Surrogate-model predictions

compound & functional & ideal work of separation [J/m^2] \\
\hline
cubic ScPt(110) deposited on monoclinic TaTe$_2$(20$\bar{1}$) & ML-estimated r²SCAN+rVV10 & 1.42 \\
tetragonal ThOTe(001) deposited on rhombohedral CsICl$_2$(11$\bar{2}$0) & ML-estimated r²SCAN+rVV10 & 0.2 \\
cubic La(100) deposited on trigonal Ta$_2$C(0001) & ML-estimated r²SCAN+rVV10 & 2.89 \\
tetragonal Ta$_2$Ni(110) deposited on hexagonal Sr(0001) & ML-estimated r²SCAN+rVV10 & 2.26 \\